{"compound": "LiCuCdGeSe4", "space_group": "I-4", "system": "Li on Cd's site", "method": "ML-r²SCAN+rVV10 with HSE06 band edges", "remark": "further charges may be stable", "transition level above valence band (0/-1) [eV]": 0.09}